Estimates, from a fitted model

The ML-estimated fundamental band gap of CsPb2Cl1.8Br3.2 is 3.8 eV (room temperature). The ML-estimated elastic constant C11 of HoO<sub>2</sub> is 302 GPa (room temperature). The ML-estimated thermal conductivity of Al0.95Ga0.05Sb is 0.274 W/(cm K) (room temperature). The ML-estimated volume per atom V₀ of LiTbSe1.85Te0.15 is 24.7 Å³ (room temperature). The ML-estimated highest phonon frequency of CsTl2Br3 is 132 cm⁻¹ (room temperature). The ML-estimated volume per atom V₀ of CO<sub>3</sub>Pb<sub>2</sub>Rb<sub>2</sub> is 23.3 Å³ (room temperature). The ML-estimated melting point of KSe is 711 K (room temperature). The ML-estimated Debye temperature of Ca2BaPb is 170 kelvins (room temperature). The ML-estimated volume per atom V₀ of BC<sub>3</sub>Li<sub>7</sub>O<sub>7</sub>Zn is 10.24 Å³ (room temperature). The ML-estimated refractive index n of B<sub>2</sub>CaGe<sub>2</sub>O<sub>8</sub> is 1.7 (room temperature). The ML-estimated elastic constant C11 of Ba2Mg3Ga is 38.8 GPa (room temperature). The ML-estimated shear sound velocity of Cr4GaAgS8 is 2.9 km/s (room temperature). The ML-estimated low-frequency dielectric constant of Ba1.8Sr0.2Mn3Ta4O15 is 49.9 (room temperature). The ML-estimated elastic modulus E of Ni16.42Si3.92Ge0.08 is 249 GPa (room temperature). The ML-estimated elastic constant C11 of Mo<sub>0.68</sub>Ru<sub>0.32</sub> is 407 GPa (room temperature). The ML-estimated fundamental band gap of HgBiS2Br is 2.1 eV (room temperature).